Surrogate-model predictions

{"formula": "diamond cubic Si", "case": "Ag on Si's site next to interstitial Cl", "xc": "ML-HSE06", "binding energy with pair and constituents neutral [eV]": 1.56}
{"formula": "4H-SiC", "case": "Sb substituting for C with the Au-on-Si substitution as its nearest neighbour", "xc": "ML-predicted HSE06", "binding energy of the pair in charge state -1 [eV]": 1.84}
{"formula": "monoclinic HfO2", "sg": "P21/c", "case": "Ta_Hf-C_i complex", "xc": "surrogate HSE06", "stabilization energy of the pair in Ta_Hf(+1) + C_i(+4) → Ta_Hf–C_i(+5) [eV]": -0.8}